Estimates, from a fitted model

# ML-estimated fundamental band gap [eV]; ML-estimated thermal conductivity κ [W/(m K)]; ML-estimated formation enthalpy [eV/atom]; ML-estimated volume modulus [GPa]; ML-estimated Debye temperature [K]
Ba3Cs2Ge2S7.68Se0.32 = 3.22 0.64 -1.62 26 190
GeB3 = 1.98 35.1 -0.03 140 797
Ba2Sm0.97La0.03TaO6 = 4.41 2.11 -3.45 140 375
GeIn2Se4 = 1.44 0.80 -0.50 36 192
CuIn0.99Al0.01Se2 = 1.02 4.47 -0.53 56 223
Na2Si2Se6Cd = 2.69 0.83 -0.85 25 187
Sn0.01Ge0.99S = 1.58 1.84 -0.36 37 269
Tl0.75K0.25I = 2.79 0.355 -0.87 15 100
YSbAsBrO4 = 2.57 1.67 -2.13 57 307
NaGaMo4Se2S8 = 0.87 2.54 -0.90 76 306
Co3As2O9 = 2.70 5.1 -1.39 80 410
Fe(SbSe2)2 = 0.48 1.29 -0.30 32 176
Cs4Li3La3Ge3S14 = 3.53 0.89 -1.56 29 225
Y3BiWO9 = 3.21 1.61 -3.01 130 385
Te0.995Bi0.005O3 = 3.11 25.6 -1.02 100 522
SbAgS2O7 = 3.83 1.04 -1.28 30 244